Estimates from a network trained on simulations.

| Formula | Space group | Case | Method | Remark | Result |
|---|---|---|---|---|---|
| AgGa₄ | Imma | migration of the Ag interstitial, path: the easiest | ML-r2SCAN on a learned potential's paths | - | migration energy 0.11 eV |
| Na₃Tl₂InO₆ | C2/m | - | ML-hybrid DFT (HSE06) | - | estimated band gap 2.21 eV |
| (101̄0)-oriented Ta₂Y₃Pd surface | P6₃/mmc | - | ML-DFT (PBEsol) | - | workfunction 3.09 eV |
| Re₂Al₃Si | P4mm | - | ML-DFT (r2SCAN) | - | rigidity modulus 128 GPa |
| Si–Ti–Ge–Ba–O glass (15 at.% Si, 8.8 at.% Ti, 8.2 at.% Ge, 2 at.% Ba and 66 at.% O) | - | - | ML-r2SCAN+rVV10 | a learned potential made the glass | formation energy per atom (E_form) -2.77 eV atom⁻¹ |
| (110)-oriented K₄U₃NbO₁₂ surface | Im3̄m | - | ML-DFT (r2SCAN) | - | VBM depth below vacuum 4.15 eV |
| (011)-oriented AlCo₂ surface | Fddd | - | ML-DFT (r2SCAN) | - | S adsorption energy (r2SCAN) -2.26 eV |
| Pd5B2 on CdZnTe2(110) | - | - | ML-r2SCAN with HSE06 band edges | this method failed a lab check | n-type Schottky barrier 0.63 eV |
| RhNiFeKrTe₄ | P1̄ | - | ML-r2SCAN+rVV10 | - | ΔHf -0.17 eV atom⁻¹ |
| Nb₃SCl₇ | P3m1 | - | ML-r2SCAN+rVV10 | - | electron band mass 3.9 m0 |
| In₀.₁₈₇₅Al₀.₆₂₅Ga₀.₁₈₇₅As/AlₓGa₁₋ₓP (x = 0.9375) heterojunction, pseudomorphic on GaAs(001) | - | - | ML-HSE06 + SOC | this method failed a lab check | valence band step from Al₀.₉₃₇₅Ga₀.₀₆₂₅P to In₀.₁₈₇₅Al₀.₆₂₅Ga₀.₁₈₇₅As 0.59 eV |
| K4Rb2Sn3Se9 | P2/c | - | ML-r2SCAN+rVV10 | - | rigidity modulus 8.0 GPa |
| AgSe₉ glass | - | - | ML-r2SCAN+rVV10 | a learned potential made the glass | density (d) 4.83 g/cm³ |
| (111̄)-oriented UPt₇Ga₂ surface | Pm | - | ML-RPBE | - | S adsorption energy (RPBE) -1.32 eV |
| amorphous Er₀.₅Si₀.₅N₁.₁₇/GaN interface | - | - | ML-r2SCAN with hybrid band edges | a learned potential made the glass; this method failed a lab check; 4f levels left out | CBO (Er₀.₅Si₀.₅N₁.₁₇ relative to GaN) 1.04 eV |
| (0001)-oriented FeCoSn surface | P3̄m1 | - | ML-BEEF-vdW, on RPBE's structures | - | energy of adsorption Ead of oxygen at the BEEF-vdW level 0.98 eV |